Predictions of a model fitted to DFT:

formula; space group; functional; energy distance to the next-lowest conduction band with the same spin orientation [eV]
B₂CoGaO₆; Cm, no. 8; ML-r²SCAN+U; 0.1